## fcc Ag (110)/cubic GaN (110)
ML-r2SCAN+rVV10 results
shortest distance across: 2.28 Å

## Ca₃Ag₂Ge in P-3m1
ML-r2SCAN results
wavelength (dip in reflectance): 460 nm